| Formula | Space group | Method | Remark | Result |
|---|---|---|---|---|
| Ca3Ni2P3 | Cmcm | ML-DFT-r2SCAN | - | bulk elastic modulus 79 GPa |
| B4As3P | I-42m | ML-DFT-r2SCAN | - | ε(0) 9.5 |
| Zn3Ni electrode on a-Al2O3, with 7 interfacial O atoms per nm² | - | ML-DFT-r2SCAN | a learned potential made the glass | unrelaxed work of separation 2.90 J m-2 |
| V5W3O20 | P1 | ML-r2SCAN+U | - | bulk elastic modulus 81 GPa |